These calculated values have been blurred a little, so none is exact.

Evaluating the binding energy (positive if they attract) (between neutral defects) for N on O's site next to a vacancy of O in α-Al2O3 (R-3c) with approximate HSE06 gives 2.14 eV.
For a nearest-neighbor Al_Si–N_Si pair in silicon-I, we find the approximate HSE06 binding energy (positive if they attract) (between neutral defects) to be about 2.03 eV.
Evaluating the binding energy (positive if they attract) (between neutral defects) for P on Si's site next to P on Si's site in 4H-SiC (P63mc) with approximate HSE06 gives about 0.06 eV.
The approximate HSE06 number for the binding energy (positive if they attract) (between neutral defects) of a nearest-neighbor As_Si–As_Si pair in zinc blende Si₀.₅Ge₀.₅ (chemically ordered alloy) (remark: As_Si–As_Si can rearrange into a lower defect) is about 0.0 eV.
Q: What is the approximate HSE06 binding energy (positive if they attract) (between neutral defects) for Sn on In's site next to interstitial H in CuAu-I ordered InGaAs2 (P-4m2, an ordered alloy)? A: about -0.07 eV.
Approximate HSE06 | a nearest-neighbor F_O–N_O pair in rhombohedral perovskite lanthanum aluminate | binding energy (positive if they attract) (between neutral defects) | about 3.86 eV
Approximate HSE06 puts the binding energy (positive if they attract) (between neutral defects) for a nearest-neighbor Nᵢ–Nᵢ pair in wurtzite aluminum nitride at 2.11 eV.
In the case of a nearest-neighbor Ca_Y–V_O pair in cubic yttrium oxide, the binding energy (positive if they attract) (between neutral defects) from approximate HSE06 is about 4.11 eV.
This section concerns a nearest-neighbor Fe_Ga–Zr_Ga pair in monoclinic gallium oxide, whose binding energy (positive if they attract) (between neutral defects) in approximate HSE06 is about 0.9 eV.
Q: What is the approximate HSE06 binding energy (positive if they attract) (between neutral defects) for a nearest-neighbor In_Ga–Beᵢ pair in wurtzite gallium nitride (P6₃mc, hexagonal)? A: about -0.21 eV.
[approximate HSE06] The binding energy (positive if they attract) (between neutral defects) for a nearest-neighbor Zn_Si–Hᵢ pair in diamond cubic silicon is 2.09 eV.
The approximate HSE06 data give the binding energy (positive if they attract) (between neutral defects) for Mg on C's site next to Sn on C's site in C (Fd-3m) as 5.7 eV.
The approximate HSE06 result for the binding energy (positive if they attract) (between neutral defects) of a nearest-neighbor F_O–V_O pair in wurtzite beryllium oxide is 0.75 eV.
